{"compound": "amorphous (Nb₂O₅)₀.₅₈₉(La₂O₃)₀.₁₉₆(HfO₂)₀.₂₁₄", "method": "ML-r2SCAN+rVV10", "remark": "a learned potential made the glass", "Young's modulus [GPa]": 79}
{"compound": "amorphous W₃₂Al₂₆C₂₂H₂₀ (at.%, 1.896 g/cm3)", "method": "ML-r2SCAN+rVV10", "remark": "a learned potential made the glass", "Young's modulus [GPa]": 140}
{"compound": "amorphous Ta₀.₃₃Hf₀.₃₁La₀.₂₇Zr₀.₀₉O₀.₈₁₂N₀.₈₁₂", "method": "ML-r2SCAN+rVV10", "remark": "a learned potential made the glass", "Young's modulus [GPa]": 121}
{"compound": "amorphous Ge₅₃B₄₇ (at.%, 2.244 g/cm3)", "method": "ML-r2SCAN+rVV10", "remark": "a learned potential made the glass", "Young's modulus [GPa]": 134}
{"compound": "amorphous (TeO₂)₀.₈₁₇(La₂O₃)₀.₁₈₃", "method": "ML-r2SCAN+rVV10", "remark": "a learned potential made the glass", "Young's modulus [GPa]": 44.5}
{"compound": "amorphous Ga₃₄Sb₆Te₆₀ (at.%)", "method": "ML-r2SCAN+rVV10", "remark": "a learned potential made the glass", "Young's modulus [GPa]": 27.3}
{"compound": "amorphous (ZnO)₀.₇₉₈(In₂O₃)₀.₀₉₃(MgO)₀.₀₆₆(TeO₂)₀.₀₄₄", "method": "ML-r2SCAN+rVV10", "remark": "a learned potential made the glass", "Young's modulus [GPa]": 94}
{"compound": "amorphous (La₂O₃)₀.₅₉₃(TiO₂)₀.₂₉₃(HfO₂)₀.₀₈₁(Al₂O₃)₀.₀₃₃", "method": "ML-r2SCAN+rVV10", "remark": "a learned potential made the glass", "Young's modulus [GPa]": 88}
{"compound": "amorphous (HfO₂)₀.₇₇(SrO)₀.₂₃", "method": "ML-r2SCAN+rVV10", "remark": "a learned potential made the glass", "Young's modulus [GPa]": 117}
{"compound": "amorphous Al₀.₆Si₀.₃₂B₀.₀₈O₀.₃₈₃N₀.₈₅₂", "method": "ML-r2SCAN+rVV10", "remark": "a learned potential made the glass", "Young's modulus [GPa]": 207}
{"compound": "amorphous Co₇₇Bi₂₃ (at.%)", "method": "ML-DFT-r2SCAN", "remark": "a learned potential made the glass; the modulus is about 15% above a fully relaxed glass's", "Young's modulus [GPa]": 76}
{"compound": "amorphous Si₈₁C₁₅H₄ (2.440 g/cm3)", "method": "ML-r2SCAN+rVV10", "remark": "a learned potential made the glass", "Young's modulus [GPa]": 137}